Within ML-r²SCAN+rVV10, melt-quenched amorphous (ZrO2)0.44(B2O3)0.19(HfO2)0.369 (remark: a learned potential made the glass) is found to have an elastic modulus (E) of 116 GPa. melt-quenched amorphous Al2O3–Y2O3–B2O3 (69 mol% Al2O3, 25 mol% Y2O3, 6 mol% B2O3) was studied in ML-r²SCAN+rVV10 (remark: a learned potential made the glass), where its elastic modulus (E) equals 128 GPa.